formula  space group  theory  surface energy [J/m²]
orthorhombic Al1 In1 Pd3 Pt1(010) surface  Pmn21, no. 31  ML-DFT (r2SCAN)  1.4